# Estimates from a network trained on simulations for known or invented materials (not first-principles results)

1. cubic RuPt<sub>7</sub> [Fm-3m]: ML-r2SCAN ε″ (interband, 5 eV) 4.50